# Estimates from a network trained on simulations

Crystal & Symmetry & Case & Method & Remark & Result \\
\hline
boron titanium oxide glass (Ti/(B+Ti) = 0.5) & - & - & ML-r2SCAN+rVV10 & a learned potential made the glass & E-modulus 75 GPa \\
film of hexagonal C (0001) on hexagonal WS2 (0001) & - & - & ML-r2SCAN+rVV10 & this method failed a lab check & interfacial work of separation 0.34 J/m^2 \\
Se-As-Ga-Te glass (18 at.% As, 4 at.% Ga and 3 at.% Te, balance Se) & - & - & an ML model of a learned potential & - & ρ 4.29 g/cm³ \\
ZrNb2C4O (100) surface & Pmm2 & - & an ML model of the study of adsorption in HSE06 (starting from r2SCAN's structures) & - & HSE06 adsorption energy of H -0.92 eV \\
Y5Ge3/diamond (001) metal-semiconductor junction & - & - & ML-r2SCAN with HSE06 band edges & this method failed a lab check & barrier height ΦBn 4.25 eV \\
K2CaYbSb2 & P-4m2 & - & ML-r2SCAN+rVV10 & - & shear elastic modulus 13.2 GPa \\
CuAlZrO3N & Pca21 & - & ML-DFT (r2SCAN) & - & compression modulus 184 GPa \\
AgMg(110) on Li2O(111) (antifluorite structure) & - & - & ML-r2SCAN+rVV10 with HSE06 band edges & - & barrier height ΦBn 4.69 eV \\
Sr2CuZn2P3 & P63/mmc & - & ML-hybrid DFT (HSE06) & - & high-frequency dielectric constant ε∞ 9.1 \\
HfFe3Co4 & Im-3m & Hf diffusion via vacancies, path: the easiest & ML-r2SCAN on a learned potential's paths & - & activation energy for migration 1.80 eV \\
film of trigonal NiTe2 (0001) on tetragonal AlInAs2 (100) [zincblende (110)], fit 2 & - & - & ML-r2SCAN+rVV10 & this method failed a lab check & interfacial work of separation 0.43 J/m^2 \\
Fr8Sn9Pt3Se16 & P21 & - & ML-r2SCAN+rVV10 & - & electron effective mass m* 1.74 m_0 \\